Predictions of a model fitted to DFT for possibly hypothetical materials (not first-principles results).

Crystal, Space group, Case, Functional, Remark, Result
HfZrSc2Ga2O10, C2/c, "neutral oxygen vacancy, O-rich conditions", ML-r2SCAN, -, ΔEf 4.95 eV
Mg2Al2Se5, P-3m1, "silicon at the aluminum position, at the defect's most favorable μ limit", ML-r2SCAN+rVV10 with HSE06 band edges, further charges may be stable, midgap formation energy 0.72 eV
Ag2CoF6, P2_1/c, -, ML-HSE06, -, predicted band gap 0.70 eV
Al0.5P0.5O1.45N0.36 in contact with InAs, -, -, ML-r2SCAN with hybrid band edges, a learned potential made the glass; this method failed a lab check, CBO (insulator − the semiconductor) 4.67 eV
Rb9Pb6I4Cl2F15, P2, -, ML-r2SCAN, -, effective hole mass 1.14 m_0
C24H24NiN6O8S2, P-1, -, ML-r2SCAN+rVV10, -, effective hole mass 11.3 m_0
single-layer BiOI supported on NiSi2(110), -, -, ML-r2SCAN+rVV10, -, unrelaxed interfacial cleavage energy 0.29 J/m^2
ZrNi2Si2/Si(110) Schottky junction, -, -, ML-r2SCAN, -, interfacial energy 1.25 J/m^2
La0.64Al0.23Si0.13O1.56 glass, -, -, an ML model of a learned potential, -, mass density (ρ) 5.18 g/cm3
Pd7Se2(001) [P2_1/c] on a Si(110) [Fd-3m] substrate, -, -, ML-r2SCAN+rVV10, this method failed a lab check, work of separation 3.18 J/m^2
ScAl3(111) [Pm-3m]/BaTiO3(100) [P4mm] interface, -, -, ML-r2SCAN+rVV10 with HSE06 band edges, this method failed a lab check, n-type Schottky barrier height 0.15 eV
NiS(02-21) [R3m]/BN(110) [F-43m] interface, -, -, ML-r2SCAN+rVV10 with HSE06 band edges, this method failed a lab check, n-type Schottky barrier height 3.17 eV